- C26H34Cs2Cl10O6 in P-1: ML-r²SCAN+rVV10 shifted to the HSE06 gap reciprocal dispersive power 23.2
- C₉H₈ClCoN₃O₃ in Cc, No. 9: ML-r²SCAN+rVV10 shifted to the HSE06 gap reciprocal dispersive power 24.2
- Fr₂LiCeI₆ in Fm3̄m, No. 225: ML-r²SCAN+U shifted to the HSE06 gap reciprocal dispersive power 32.9
- In₄Co₂Ni₂Te₄S₄O₂₉ in P1̄, No. 2: ML-r²SCAN+U shifted to the HSE06 gap reciprocal dispersive power 34.7
- MgUTiAlO₇ in Imma, No. 74: ML-r²SCAN+U shifted to the HSE06 gap reciprocal dispersive power 27.9
- LaNbO4 in C2/c: ML-r²SCAN shifted to the HSE06 gap reciprocal dispersive power 35.6
- S₂H₂F₈O₃Sn in C2/c, No. 15: ML-r²SCAN+rVV10 shifted to the HSE06 gap reciprocal dispersive power 71
- Mg₂Mn₂Ge₅Au₂O₄F₁₂ in P4/mmm, No. 123: ML-r²SCAN+U shifted to the HSE06 gap reciprocal dispersive power 15.3
- Sr₂Mn(GaO₃)₂ in R3̄m, No. 166: ML-r²SCAN+U shifted to the HSE06 gap reciprocal dispersive power 30.0
- RaGa2TeO6 in C2/c: ML-r²SCAN shifted to the HSE06 gap reciprocal dispersive power 29.1
- NaAg₂CoF₆ in P2₁/c, No. 14: ML-r²SCAN+U shifted to the HSE06 gap reciprocal dispersive power 13.9
- Zn₄MnS₅ in I4̄, No. 82: ML-r²SCAN+rVV10 shifted to the HSE06 gap reciprocal dispersive power 17.9
- Ni₂YCu₂InO₇ in P4/mmm, No. 123: ML-r²SCAN shifted to the HSE06 gap reciprocal dispersive power 8.1
- Ac₁₂SeS₃I₂O₂₁ in C2/c, No. 15: ML-r²SCAN+rVV10 shifted to the HSE06 gap reciprocal dispersive power 26.3
- Sn₇RuO₁₆ in R3̄, No. 148: ML-r²SCAN shifted to the HSE06 gap reciprocal dispersive power 18.5
- NaHF2 in Pnnm: ML-r²SCAN shifted to the HSE06 gap reciprocal dispersive power 117